# Neural-network predictions for materials that may not exist (not first-principles results)

compound, space group, system, theory, remark, ΔHf (EF = E_VBM + Eg/2) [eV]
tetragonal CuMn₂AlSe₄, I-42m, "aluminum vacancy (V_Al), in the growth environment that most promotes this defect", ML-r2SCAN with HSE06 band edges, further charges may be stable, 1.3
cubic TlAgMg₂F₆, Fm-3m, "fluorine vacancy (V_F), in the growth environment that most promotes this defect", ML-r2SCAN with HSE06 band edges, further charges may be stable, 2.3